monoclinic yttrium gallium oxide (YGaO3) in No. 15, (1 0 0) facet by ML-r2SCAN → γ_surf 1.19 J m⁻²
monoclinic NaNbCO5 in No. 15, (1 0 0) facet by ML-r2SCAN → γ_surf 0.46 J m⁻²